Estimates for ideal, clean interfaces

compound  method  work of separation per unit area [J/m2]
ScAlO3(100) deposited on ZnAl2O4(110)  surrogate r²SCAN+rVV10  1.84